# Estimates from a network trained on simulations for materials that may not exist (not calculations)

Q: What does ML-r2SCAN+rVV10 give for Fm-3m ThGe(100) on Fm-3m MgS(100)?
A: The interface dipole Δ is 0.33 eV.

Task: estimate the ML-r2SCAN+rVV10 result for hexagonal MoC(10-11)/scheelite-type ZrGeO$_{4}$(112).
Answer: interface dipole Δ -0.74 eV

Task: estimate the ML-r2SCAN+rVV10 result for rhombohedral PdCoO$_{2}$(0001)/cubic Si(100).
Answer: interface dipole Δ -0.14 eV

Q: What does ML-r2SCAN+rVV10 give for cubic InP(110)/cubic Bi$_{4}$Si$_{3}$O$_{12}$(100), fit 3?
A: The interface dipole Δ is -0.21 eV.

Q: What does ML-r2SCAN+rVV10 give for Pnma GeSe(100) on P4/nmm AgLaOS(001), fit 2?
A: The interface dipole Δ is -0.17 eV.

Task: estimate the ML-r2SCAN+rVV10 result for trigonal BaMg$_{2}$As$_{2}$(0001)/rhombohedral GeSb$_{2}$Te$_{4}$(0001), fit 2.
Answer: interface dipole Δ -0.26 eV

Q: What does ML-r2SCAN+rVV10 give for cubic TiRu(110)/monoclinic BiVO$_{4}$(010)?
A: The interface dipole Δ is -0.48 eV.

Q: What does ML-r2SCAN+rVV10 give for P-3m1 SrMg2Bi2(10-11) on Pm-3m LaAlO3(110)?
A: The interface dipole Δ is 0.31 eV.

Task: estimate the ML-r2SCAN+rVV10 result for trigonal PtS$_{2}$(0001)/cubic Si(100), fit 3.
Answer: interface dipole Δ 0.73 eV

Task: estimate the ML-r2SCAN+rVV10 result for I4/mmm Sr3Ti2O7(001) on P-42m AgIn5Se8(001).
Answer: interface dipole Δ -1.01 eV

Task: estimate the ML-r2SCAN+rVV10 result for cubic KMgF$_{3}$(100)/tetragonal Ba$_{2}$ZrO$_{4}$(001).
Answer: interface dipole Δ 1.49 eV

Q: What does ML-r2SCAN+rVV10 give for perovskite LaLuO$_{3}$(111)/hexagonal MoSe$_{2}$(0001)?
A: The interface dipole Δ is -0.44 eV.

Q: What does ML-r2SCAN+rVV10 give for cubic ScAl$_{3}$(100)/scheelite CaWO$_{4}$(001)?
A: The interface dipole Δ is 0.35 eV.

Q: What does ML-r2SCAN+rVV10 give for cubic LaMg$_{2}$(110)/chalcopyrite AgInTe$_{2}$(001)?
A: The interface dipole Δ is -1.80 eV.

Q: What does ML-r2SCAN+rVV10 give for hexagonal Y$_{5}$Ge$_{3}$(0001)/post-perovskite CaPtO$_{3}$(010)?
A: The interface dipole Δ is -2.47 eV.

Q: What does ML-r2SCAN+rVV10 give for B2 HoMg(111)/cubic CdTe(110)?
A: The interface dipole Δ is -1.47 eV.